Estimated by a model fitted to DFT

{"compound": "C2/m TaSb2(001)/R32 Ni3Se2(01-12) junction", "method": "ML-estimated r²SCAN+rVV10", "interface separation energy [J/m2]": 2.3}